According to ML-r2SCAN, V₄GeC₂ (space group Cmcm) has a direction-averaged coefficient of linear thermal expansion (CLTE) at room temperature of 7.3 ×10⁻⁶ K⁻¹.

According to ML-r2SCAN+rVV10, PuYBr₅ (space group P2₁/m) has a formation enthalpy of -1.97 eV/atom.

At the ML-r2SCAN+rVV10 level, cubic ScPd₃(100) with a tetragonal TiAlN₂(001) [rock salt (100)] overlayer (remark: this method failed a lab check) shows a W_sep of 3.17 J/m2.

At the ML-r2SCAN+rVV10 with HSE06 band edges level, Cmcm TiSi2(001) on P4/nbm BaAl2Te4(100) (remark: this method failed a lab check) shows an electron Schottky barrier of 0.43 eV.

At the ML-r2SCAN with HSE06's shift level, amorphous Si4Ge5Se84P7 (remark: a learned potential made the glass; this method failed a lab check) shows an estimated Tauc band gap of 1.55 eV.

At the ML-r2SCAN with HSE06 band edges level, P on Ga's site in GaAl3P4 (space group P-43m) (remark: further charges may be stable) shows a (-1/0) acceptor level above the valence band of 2.17 eV.

At the ML-r2SCAN level, amorphous Hf80Te13Ta7 oxide (remark: a learned potential made the glass) shows a total dielectric constant (electronic + ionic) of 18.7.

At the ML-r2SCAN level, Sn₂Au₄PbSr (space group C2/m) shows a B0 of 65 GPa.

According to ML-HSE06 with spin–orbit coupling, In0.125Ga0.875As/In0.4375Ga0.5625As on Al0.25Ga0.75As(001) (remark: this method failed a lab check) has a valence band offset of In₀.₁₂₅Ga₀.₈₇₅As with respect to In₀.₄₃₇₅Ga₀.₅₆₂₅As of -0.11 eV.

According to ML-r2SCAN+rVV10 with HSE06 band edges, a fcc Al(111)/α-BaCu₂S₂(100) Schottky contact, coincidence cell 2 (remark: this method failed a lab check) has an electron Schottky barrier of 1.13 eV.

At the ML-r2SCAN level, CsInMo2O8 (space group Cm) shows an ε∞ of 3.04.

According to ML-r2SCAN, the (110) surface of Zr4NbGa3 (space group I4/mcm) has a WF of 4.09 eV.